Source of all values: a machine-learned model estimating the named method's output, not calculations or measurements. Some random noise has been added.

According to estimated r2SCAN, the impurity-modified work of separation for Pt(001) on IrO2(100) (rutile structure) with 3.5 N atoms per square nanometre trapped beneath the film (remark: not checked against measurements) equals 1.8 J/m2.
Note on the NiAl(110)-on-Ti2N(110) (anti-rutile structure) interface carrying F at a coverage of 0.42 ML (remark: not checked against measurements): work of adhesion (energy per area to part the interface into relaxed surfaces, leaving the impurity where the energy is lower) with estimated r2SCAN is about 0.24 J/m².
Q: What is the estimated r2SCAN separation energy per unit area (after relaxation, impurity kept on the side that minimizes the energy) for Ta2Si(112) (CuAl2 structure) coated with CuAu(101), with 8.6e14 atoms/cm² of B at the boundary (remark: not checked against measurements)? A: 2.2 J/m2.
In the estimated r2SCAN+rVV10 description of the Au(001)/HfGeO4(001) (scheelite structure) interface after the addition of S at a coverage of 0.31 ML (remark: this method failed a lab check: a work of adhesion's change between two substrates), the work of separation (relaxed separated slabs minus the joined interface, per unit area, with the impurity on its preferred side) is about 0.41 J/m2.
Estimated r2SCAN+rVV10 puts the relaxed work of separation for rutile-type RuO2(101) coated with Pt(001), with S at a coverage of 0.60 ML at the boundary (remark: this method has passed no lab check, and failed one on pairs that react) at 0.5 J/m2.
If you need the relaxed interfacial work of separation for an interface holding N at a coverage of 3/4 ML between Ag(111) and rock salt-type TiN(001) (remark: not checked against measurements), estimated r2SCAN gives 0.1 J/m2.
For the Cr(110)/TiSi-ended Mn5Si3-type Ti5Si3(10-11) junction incorporating a sheet density of 9.8e14 Cl atoms per cm² (remark: this method has passed no lab check, and failed one on pairs that react), estimated r2SCAN+rVV10 gives the work of separation (relaxed, with the impurity staying on whichever surface gives the lower energy) as 0.9 J/m².
